amorphous Zr57P21Si12Co10 by ML-r2SCAN (remark: a learned potential made the glass) => density 6.12 g/cm³
amorphous Hf oxynitride with 31% N by ML-r2SCAN+rVV10 (remark: a learned potential made the glass) => density 9.98 g/cm³
amorphous Sr46B30N19Cu5 by ML-r2SCAN (remark: a learned potential made the glass) => density 3.41 g/cm³
amorphous Si64Hf14Al12Zr10 oxide by ML-r2SCAN+rVV10 (remark: a learned potential made the glass) => density 3.46 g/cm³
amorphous As0.49Si0.28Se0.23 by ML-r2SCAN+rVV10 (remark: a learned potential made the glass) => density 3.91 g/cm³
amorphous Zr0.8Ti0.15N0.05 by ML-r2SCAN (remark: a learned potential made the glass) => density 6.25 g/cm³
amorphous Si79La21 oxide by ML-r2SCAN+rVV10 (remark: a learned potential made the glass) => density 3.23 g/cm³
amorphous La0.65In0.26Zn0.09O1.46 by ML-r2SCAN+rVV10 (remark: a learned potential made the glass) => density 6.32 g/cm³
amorphous Al0.56P0.25Si0.19O1.85 by ML-r2SCAN+rVV10 (remark: a learned potential made the glass) => density 2.63 g/cm³
amorphous Si0.72Sr0.28O1.72 by ML-r2SCAN+rVV10 (remark: a learned potential made the glass) => density 2.99 g/cm³
amorphous Si0.97Nb0.03Ox by ML-r2SCAN+rVV10 (remark: a learned potential made the glass) => density 2.27 g/cm³
amorphous Co71Zr19B10 by ML-r2SCAN (remark: a learned potential made the glass) => density 8.07 g/cm³